Neural-network predictions for known or invented materials (not first-principles results).

Task: estimate the ML-r²SCAN result for ZrTaFe2GeSb (space group P-4m2).
Answer: density 9.4 g/cm³

Task: estimate the ML-r2SCAN+rVV10 result for InO (space group P6_3/mmc) (absolute temperature 300 K).
Answer: lattice thermal conductivity 24.5 W/(m K)